Estimated by a model fitted to DFT

According to estimated HSE06, the I interstitial in the 0 charge state in Si2N2O (Cmc21) (orthorhombic) has a long-range migration barrier of 0.65 eV.

According to ML-HSE06, As on the Al site paired with a Li atom occupying an Al site in θ-Al2O3 (C2/m) has a binding energy, neutral complex from neutral partners of 5.93 eV.

At the ML-predicted r2SCAN level, Te migration by the vacancy mechanism in GaN (P63mc) (wurtzite, on N's site, paired with a vacancy of N, charge +2) shows a migration energy of 4.35 eV.

At the ML-HSE06 level, the nearest-neighbour pair of a single Ni interstitial and one Cl atom in place of a host Si atom in diamond cubic Si (remark: shallow levels aren't counted) shows a ε(+2/+1) − E_V of 0.4 eV.

At the estimated HSE06 level, a nearest-neighbor pair of interstitial Cl and an Al atom occupying a Ge site in germanium shows a binding energy (attraction positive) for Al_Ge(-1) + Cl_i(+1) → Al_Ge–Cl_i(0) of 0.9 eV.

At the surrogate r2SCAN level, Ru_Si with a neighbouring V_Si in NiSi (orthorhombic) shows a diffusion barrier of 1.94 eV.

At the ML-estimated HSE06 level, substitutional Si on the N sublattice paired with a Sn atom occupying a B site in c-BN shows a binding energy (positive if they attract) (Si_N(+1) + Sn_B(+1) → Si_N–Sn_B(+2)) of 0.01 eV.

According to surrogate HSE06, the Fe_i defect and Zr on the Si sublattice on neighbouring sites in beta-Si3N4 (P63/m) has a complex binding energy for total charge -1 of 0.9 eV.